Learned estimates of DFT results (not calculations):

Q: What does ML-r2SCAN meta-GGA give for SrGaON (space group Pca21)?
A: The elastic constant C11 is 178 GPa.

Q: What does ML-r²SCAN+U give for MgMn2Cu4MoO8 (space group Pm)?
A: The elastic constant C11 is 176 GPa.

Q: What does ML-r2SCAN meta-GGA give for Ge2SbSn (space group Cmcm)?
A: The elastic constant C11 is 97 GPa.

Task: estimate the ML-r2SCAN meta-GGA result for Pd3Au2Te (space group P-3m1).
Answer: elastic constant C11 191 GPa

Task: estimate the ML-r²SCAN+U result for I6Rb3V (space group C2/m).
Answer: elastic constant C11 16 GPa

Q: What does ML-r2SCAN meta-GGA give for Ba2Ge4InZn3 (space group P-4m2)?
A: The elastic constant C11 is 92 GPa.

Task: estimate the ML-r²SCAN+rVV10 result for C11H12Cl2OS (space group P-1).
Answer: elastic constant C11 17 GPa

Task: estimate the ML-r2SCAN meta-GGA result for La6CoRh (space group R-3).
Answer: elastic constant C11 47 GPa

Q: What does ML-r2SCAN meta-GGA give for Hf2Ni3Zn4 (space group Cmce)?
A: The elastic constant C11 is 216 GPa.

Q: What does ML-r2SCAN meta-GGA give for Al2Ca8Cu (space group C2/m)?
A: The elastic constant C11 is 46 GPa.

Task: estimate the ML-r2SCAN meta-GGA result for Sc2RhPd (space group P4/mmm).
Answer: elastic constant C11 190 GPa

Q: What does ML-r2SCAN meta-GGA give for Au2La2Zn (space group Immm)?
A: The elastic constant C11 is 104 GPa.

Task: estimate the ML-r2SCAN meta-GGA result for BaF6Te (space group P-1).
Answer: elastic constant C11 61 GPa

Task: estimate the ML-r2SCAN meta-GGA result for ScPt6Ga (space group P4/mmm).
Answer: elastic constant C11 310 GPa

Task: estimate the ML-r2SCAN meta-GGA result for Ni3PbS4 (space group P-43m).
Answer: elastic constant C11 95 GPa

Q: What does ML-r2SCAN meta-GGA give for Ba3InPt8 (space group R3m)?
A: The elastic constant C11 is 184 GPa.

Task: estimate the ML-r2SCAN meta-GGA result for Rb4Te5Zr6 (space group P-3m1).
Answer: elastic constant C11 63 GPa

Task: estimate the ML-r2SCAN meta-GGA result for Y3RuSb4 (space group P-3m1).
Answer: elastic constant C11 117 GPa

Task: estimate the ML-r2SCAN meta-GGA result for AlBa5V4 (space group P4/mmm).
Answer: elastic constant C11 44 GPa

Task: estimate the ML-r2SCAN meta-GGA result for CCoGe2MnY2 (space group Cm).
Answer: elastic constant C11 194 GPa

Q: What does ML-r2SCAN meta-GGA give for Nb4PtZn2 (space group Cmmm)?
A: The elastic constant C11 is 286 GPa.

Task: estimate the ML-r2SCAN meta-GGA result for N6Sc3Ta2 (space group I4/mmm).
Answer: elastic constant C11 397 GPa

Task: estimate the ML-r2SCAN meta-GGA result for Ti6Ni16Pd7 (space group Fm-3m).
Answer: elastic constant C11 298 GPa

Task: estimate the ML-r²SCAN+rVV10 result for I12PtSb6Sn (space group R-3).
Answer: elastic constant C11 28 GPa

Task: estimate the ML-r2SCAN meta-GGA result for Mg2Mn5Pt4Sc4Sr2 (space group P-62m).
Answer: elastic constant C11 119 GPa

Task: estimate the ML-r²SCAN+rVV10 result for NiS3SrTi (space group P21/m).
Answer: elastic constant C11 115 GPa

Q: What does ML-r2SCAN meta-GGA give for La2Hf3V3CoNi27 (space group P-4m2)?
A: The elastic constant C11 is 280 GPa.

Q: What does ML-r2SCAN meta-GGA give for Ca2CuNiSb2 (space group P-6m2)?
A: The elastic constant C11 is 137 GPa.

Task: estimate the ML-r²SCAN+rVV10 result for C6H18Br2N2O2 (space group P1).
Answer: elastic constant C11 25 GPa

Q: What does ML-r2SCAN meta-GGA give for AgPo (space group P63/mmc)?
A: The elastic constant C11 is 74 GPa.

Task: estimate the ML-r2SCAN meta-GGA result for Co3Si16Y4 (space group P4/mmm).
Answer: elastic constant C11 216 GPa

Q: What does ML-r2SCAN meta-GGA give for B8In2ScTi2Zr5 (space group P3m1)?
A: The elastic constant C11 is 373 GPa.